Estimates, from a fitted model

# ML-estimated fundamental band gap [electron volts]; ML-estimated enthalpy of formation ΔH_f [eV/atom]; ML-estimated electronic permittivity; ML-estimated coefficient of thermal conductivity [W/(m K)]
NaMn₂SbSe₂O₁₁ is 2.73 -1.5 3.30 1.88
Sn₀.₁Ge₀.₉S is 1.51 -0.35 11.1 1.07
Gd₀.₄Sm₁.₆Ti₂S₂O₅ is 1.87 -3.2 5.9 2.28
YLuO₃ (Pnma, no. 62) is 6.08 -3.9 3.93 2.96
Li4Cr5Se2Cl4O23 is 2.28 -1.5 3.46 2.02
CsCaPS₄ is 3.82 -1.4 4.03 1.11
NaSrBr₃ is 6.06 -2.2 2.87 0.74
CsSiNbO₅ is 3.89 -2.9 3.55 1.67
Cs₂Na₄BSb₃ is 1.20 -0.43 6.4 0.95
Ba4GaAgSe6 is 2.31 -1.7 5.7 0.65
Pd₀.₀₆Ru₀.₉₄AsS is 1.02 -0.55 17.4 10.3
Tm₂Se₃O₁₂ is 4.87 -1.8 2.97 2.75
Na3Al0.97Ga0.03P2 is 1.87 -0.65 5.8 1.91
Ba₃Gd₂P₄O₁₆ is 6.69 -3.3 3.04 2.07
Ag₃Mg₁.₉₈Zn₀.₀₂SbO₆ is 2.69 -1.6 4.56 3.34
MgCe₂S₄ is 2.35 -2.2 5.5 1.54